# Estimates from a network trained on simulations for real and hypothetical materials

ML-r2SCAN+rVV10 predicts that monolayer TiS3 on NbC(100) has a unrelaxed work of separation of 0.84 J/m².
ML-r2SCAN+rVV10 gives the Ag (110)/single-layer ZrNCl contact a unrelaxed work of separation of 0.47 J/m².
ML-r2SCAN+rVV10 gives monolayer GeSe on Td-WTe2 a unrelaxed work of separation of 0.33 J/m².
ML-r2SCAN+rVV10 gives the RuAl (110)/single-layer SnO contact a unrelaxed work of separation of 2.01 J/m².
ML-r2SCAN+rVV10 predicts that the AuIn2 (111)/single-layer WSSe (Se side down) contact has a unrelaxed work of separation of 0.39 J/m².
ML-r2SCAN+rVV10 predicts that the Ag (111)/single-layer PdSe2 contact has a unrelaxed work of separation of 0.99 J/m².
ML-r2SCAN+rVV10 predicts that the Re (0001)/single-layer GaTe contact has a unrelaxed work of separation of 1.16 J/m².
ML-r2SCAN+rVV10 gives the Ti (10-11)/single-layer WSe2 contact a unrelaxed work of separation of 1.86 J/m².
ML-r2SCAN+rVV10 predicts that the Bi (0001)/single-layer GeSe contact has a unrelaxed work of separation of 0.40 J/m².
ML-r2SCAN+rVV10 gives the RhTe2/single-layer GeSe contact a unrelaxed work of separation of 0.40 J/m².
ML-r2SCAN+rVV10 predicts that the Td-WTe2/single-layer HfSe2 contact has a unrelaxed work of separation of 0.25 J/m².
ML-r2SCAN+rVV10 predicts that the Y (10-10)/single-layer h-BN contact has a unrelaxed work of separation of 0.82 J/m².
ML-r2SCAN+rVV10 predicts that the ZrC (100)/single-layer α-In2Se3 (tetrahedral In down) contact has a unrelaxed work of separation of 0.42 J/m².
ML-r2SCAN+rVV10 gives the As (0001)/single-layer MoSSe (S side down) contact a unrelaxed work of separation of 0.28 J/m².
ML-r2SCAN+rVV10 gives the HfSiS/single-layer GaSe contact a unrelaxed work of separation of 0.27 J/m².
ML-r2SCAN+rVV10 predicts that the ZrC (100)/single-layer Bi2Te3 contact has a unrelaxed work of separation of 0.51 J/m².
ML-r2SCAN+rVV10 gives the PtTe/single-layer Bi2Te3 contact a unrelaxed work of separation of 0.31 J/m².
ML-r2SCAN+rVV10 gives the WSi2 (110)/single-layer MoSe2 contact a unrelaxed work of separation of 0.84 J/m².
ML-r2SCAN+rVV10 gives the Ru (10-10)/single-layer GeSe contact a unrelaxed work of separation of 3.93 J/m².
ML-r2SCAN+rVV10 predicts that the Ta (110)/single-layer HfS2 contact has a unrelaxed work of separation of 2.54 J/m².
ML-r2SCAN+rVV10 gives the 1T-TaS2/single-layer α-In2Se3 (tetrahedral In down) contact a unrelaxed work of separation of 0.25 J/m².
ML-r2SCAN+rVV10 gives the TaS2/single-layer MoSi2N4 contact a unrelaxed work of separation of 0.32 J/m².
ML-r2SCAN+rVV10 predicts that the Ti (0001)/single-layer α-In2Se3 (tetrahedral In down) contact has a unrelaxed work of separation of 6.12 J/m².
ML-r2SCAN+rVV10 gives monolayer MoSi2N4 on VS2 a unrelaxed work of separation of 0.32 J/m².
ML-r2SCAN+rVV10 predicts that the ZrC (100)/single-layer MoS2 contact has a unrelaxed work of separation of 0.58 J/m².
ML-r2SCAN+rVV10 predicts that the HfTe2/single-layer WSSe (S side down) contact has a unrelaxed work of separation of 0.26 J/m².
ML-r2SCAN+rVV10 predicts that the Cu (111)/single-layer α-In2Se3 (tetrahedral In down) contact has a unrelaxed work of separation of 0.70 J/m².
ML-r2SCAN+rVV10 predicts that the TiSe2/single-layer antimonene contact has a unrelaxed work of separation of 0.26 J/m².
ML-r2SCAN+rVV10 gives the graphite/single-layer SnSe contact a unrelaxed work of separation of 0.35 J/m².
ML-r2SCAN+rVV10 predicts that the WSi2 (110)/single-layer Bi2Se3 contact has a unrelaxed work of separation of 1.46 J/m².
ML-r2SCAN+rVV10 predicts that the AuAl2 (111)/single-layer GaTe contact has a unrelaxed work of separation of 0.44 J/m².
ML-r2SCAN+rVV10 predicts that the Ir (100)/single-layer antimonene contact has a unrelaxed work of separation of 2.55 J/m².